Properties predicted by machine learning (not first-principles results):

Compound	Space group	Method	Maximum integrated spin magnetization within an atomic sphere [μ_B]
Sc4CoNi2Pt	R-3m	ML-r2SCAN	1.4
MnSnSiS4	Imma	ML-r2SCAN	4.2
Ir2Sn3Zr3	P-62m, #189	ML-r2SCAN	0.2
Nb2V	P-3m1, #164	ML-r2SCAN	1.4